Estimated by a model fitted to DFT

When cubic YP(100) with a tetragonal Hf2Si(001) overlayer is calculated with estimated r2SCAN+rVV10, the work of separation is 2.61 J/m2.

When the Zn(0001)/BaWO4(001) interface is calculated with estimated r2SCAN+rVV10 (remark: this method failed a lab check: a work of adhesion's change between two substrates), the work of separation is 0.34 J/m2.

When C2/m TaSb2(10-1) on Im-3m V(100) is calculated with estimated r2SCAN+rVV10, the work of separation is 2.97 J/m2.

We ran estimated r2SCAN+rVV10 on P-6m2 TaN(11-20) on Fm-3m VH2(110) and found that its work of separation is 3.16 J/m2.

When the Cu3Au(111)/Si-terminated Mo5Si3(110) interface is calculated with estimated r2SCAN+rVV10 (remark: this method has passed no lab check, and failed one on pairs that react), the work of separation is 2.68 J/m2.

We ran estimated r2SCAN+rVV10 on rock-salt InTe(100) with an α-V3S(110) overlayer and found that its work of separation is 1.68 J/m2.

When P-3m1 Ti2O(10-10) on I41md TaP(101) is calculated with estimated r2SCAN+rVV10, the work of separation is 4.38 J/m2.

When cubic Ti2C(100) with a cubic TiW(100) [bcc (100)] overlayer is calculated with estimated r2SCAN+rVV10, the work of separation is 4.81 J/m2.

We ran estimated r2SCAN+rVV10 on P63/mmc Mg(0001) on Pm-3m ZrRh3(100) and found that its work of separation is 3.62 J/m2.

When P6/mmm VB2(10-12) on Pm-3m Ti3AlN(100) is calculated with estimated r2SCAN+rVV10, the work of separation is 4.49 J/m2.

We ran estimated r2SCAN+rVV10 on cubic BAs(111)B with a cubic C(111) overlayer and found that its work of separation is 3.44 J/m2.

When cubic BeS(100) with a tetragonal Mo5Si3(100) overlayer is calculated with estimated r2SCAN+rVV10 (remark: this method failed a lab check: work of separation), the work of separation is 2.09 J/m2.

When Pm-3m FeNi3(110) on I-4 Ni3P(110) is calculated with estimated r2SCAN+rVV10, the work of separation is 3.47 J/m2.

When tetragonal MoSi2(110) with a hexagonal TiB2(0001) overlayer is calculated with estimated r2SCAN+rVV10, the work of separation is 5.18 J/m2.

We ran estimated r2SCAN+rVV10 on the AgMg(110)/β-gallia-structured Al2O3(100) interface (remark: this method failed a lab check: a work of adhesion's change between two substrates) and found that its work of separation is 0.54 J/m2.

When MAX-phase V2GaC(10-10) with an orthorhombic Cr3C2(001) overlayer is calculated with estimated r2SCAN+rVV10, the work of separation is 3.29 J/m2.

When Pnma PtGe(001) on Pnma NiGe(101) is calculated with estimated r2SCAN+rVV10, the work of separation is 2.2 J/m2.

We ran estimated r2SCAN+rVV10 on the Ni(111)/C49-structured TiSi2(001) interface (remark: this method has passed no lab check, and failed one on pairs that react) and found that its work of separation is 4.3 J/m2.

When cubic SrHg(110) with a fcc Al(110) overlayer is calculated with estimated r2SCAN+rVV10, the work of separation is 1.74 J/m2.

When cubic Si(100) with an orthorhombic Ni3B(001) overlayer is calculated with estimated r2SCAN+rVV10 (remark: this method failed a lab check: work of separation), the work of separation is 4.22 J/m2.

When the Li(110)/SrF2(110) interface is calculated with estimated r2SCAN+rVV10 (remark: this method failed a lab check: a work of adhesion's change between two substrates), the work of separation is 0.66 J/m2.

When Rh(111) on GaN(10−10) (wurtzite structure) is calculated with estimated r2SCAN+rVV10 (remark: this method failed its lab check), the work of separation is 2.52 J/m2.

When perovskite CaSnO3(010) with a hexagonal MoC(10-10) overlayer is calculated with estimated r2SCAN+rVV10 (remark: this method failed a lab check: work of separation), the work of separation is 2.29 J/m2.

We ran estimated r2SCAN+rVV10 on bcc K(100) with a tetragonal Co2B(211) overlayer and found that its work of separation is 1.39 J/m2.

We ran estimated r2SCAN+rVV10 on hexagonal MnTe(10-12) with a tetragonal YSi2(001) overlayer (remark: this method failed a lab check: work of separation) and found that its work of separation is 0.98 J/m2.

When the Pt(111)/ZrN(001) interface is calculated with estimated r2SCAN+rVV10 (remark: this method has passed no lab check, and failed one on pairs that react), the work of separation is 4.01 J/m2.

We ran estimated r2SCAN+rVV10 on Pd(111) on Mo-ended Mo3Si(001) (A15 structure) (remark: this method has passed no lab check, and failed one on pairs that react) and found that its work of separation is 4.15 J/m2.

When tetragonal TaMoN(001) with a cubic HoTl(111) overlayer is calculated with estimated r2SCAN+rVV10, the work of separation is 1.77 J/m2.

When cubic C(111) with a cubic SnTe(111) overlayer is calculated with estimated r2SCAN+rVV10, the work of separation is 2 J/m2.

When Cmcm TiSi2(010) on P-4m2 CdZnTe2(112) [zincblende (110)] is calculated with estimated r2SCAN+rVV10 (remark: this method failed a lab check: work of separation), the work of separation is 1.21 J/m2.

When hexagonal Ru7B3(10-10) with a cubic LaMg(100) overlayer is calculated with estimated r2SCAN+rVV10, the work of separation is 3.87 J/m2.

We ran estimated r2SCAN+rVV10 on orthorhombic K2Se3(010) with a fcc Al(111) overlayer (remark: this method failed a lab check: work of separation) and found that its work of separation is 1.42 J/m2.